Values estimated by a neural network for materials that may not exist:

Zn₂Mn₃O₇ (space group P1̄), neutral oxygen monovacancy (V_O), at the O-rich extreme
functional: ML-r2SCAN
energy of formation: 3.2 eV